Machine-learning estimates, not calculations

Fe(110) deposited on GaPO₄(01−12)
functional: ML-r²SCAN+rVV10
remark: this method failed a lab check: a work of adhesion's change between two substrates
work of separation: 1.7 J/m²

PbS(100)/Nb₂Se₉(010) junction
functional: ML-r²SCAN+rVV10
work of separation: 0.5 J/m²

P4/mbm Mo3B2(110) on Fm-3m HfC(100)
functional: ML-r²SCAN+rVV10
work of separation: 4.1 J/m²

YCuS₂(001)/CdBr₂(0001) [4H polytype] junction
functional: ML-r²SCAN+rVV10
work of separation: 0.2 J/m²

Co₂FeGa(100)/OsAs₂(010) junction
functional: ML-r²SCAN+rVV10
remark: this method failed a lab check: work of separation
work of separation: 2.8 J/m²

HfTe₂(0001)/SrCaGe(001) junction
functional: ML-r²SCAN+rVV10
remark: this method failed a lab check: work of separation
work of separation: 0.8 J/m²

Fe₃O₄(110)/KNbO₃(010) junction
functional: ML-r²SCAN+rVV10
remark: this method failed a lab check: work of separation
work of separation: 2.3 J/m²

P63/mmc NiAs(10-10) on Pnma Ca2Ge(100)
functional: ML-r²SCAN+rVV10
remark: this method failed a lab check: work of separation
work of separation: 1.7 J/m²